# ML estimates for materials that may not exist (not first-principles results)

Sr(111) on K-ended KMgF3(001) (cubic perovskite structure) | ML-r2SCAN+rVV10 with HSE06 band edges | electron barrier: 2.09 eV